Learned estimates of DFT results for real and hypothetical materials (not first-principles results).

[ML-r2SCANh] PrNdW₂N₆ (Pc): clamped-ion dielectric permittivity ε(∞) = 10.1
[ML-r2SCAN and r2SCAN+rVV10] AsP5 (Cm): clamped-ion dielectric permittivity ε(∞) = 11.1